Wherever a method is named below, the value is a machine-learned estimate of what it would give, not a calculation or measurement. Some random noise has been added.

Estimated DFT-HSE06 | a pair made of S in an interstitial position and a substitutional Zr impurity at the Cu site (Sᵢ–Zr_Cu) in cubic copper(I) oxide (Cu₂O) (No. 224) | binding energy E_b (neutral pair from neutral constituents, positive means attraction) | 3.73 eV
This section concerns Na on Si's site next to interstitial B in diamond cubic Si (Fd-3m), whose binding energy (neutral pair from neutral constituents, positive = bound) in estimated DFT-HSE06 is 4.9 eV.
The E_b (neutral pair from neutral constituents, positive = bound) obtained with estimated DFT-HSE06 for Sb replacing Ti adjacent to a Ni interstitial defect in rutile (titanium(IV) oxide) is about -0.2 eV.
Modelling C at an interstitial site where V3Sn meets Si(111) (remark: an idealized interface) with estimated DFT-r2SCAN, one finds that the interface segregation energy is -2.3 eV.
The estimated DFT-HSE06 value of the total complex binding energy (summed formation energies of the neutral constituents minus that of the neutral cluster) for a monovacancy with one B and three Ga substituted in its first shell in diamond-cubic Ge (Fd-3m) is 1.9 eV.
As for Nb(110) in contact with CaF2(111) across an interface containing 12.6 atoms of H per square nanometre (remark: not checked against measurements), the interfacial work of separation (both surfaces relaxed, impurity retained by the one that binds it more strongly) with estimated DFT-r2SCAN comes out at 0.11 J/m2.
